{"compound": "V2Rh3Pd3", "space_group": "Pmmm", "system": "(124) surface", "method": "ML-r²SCAN", "adsorption energy of CO calculated with the r²SCAN functional [eV]": -2.14}
{"compound": "(112)-oriented La4MnN5 surface", "space_group": "Immm", "method": "ML-r²SCAN", "ΔE_O* (r2SCAN) [eV]": -1.27}
{"compound": "(110)-oriented Ni2TiHg surface", "space_group": "Fm-3m", "method": "ML-r²SCAN", "ΔE_F* (r2SCAN) [eV]": -1.76}
{"compound": "(001)-oriented Ba2PdSi surface", "space_group": "P21/m", "method": "ML-RPBE", "energy of oxygen adsorption with the revised Perdew–Burke–Ernzerhof (RPBE) functional [eV]": -1.54}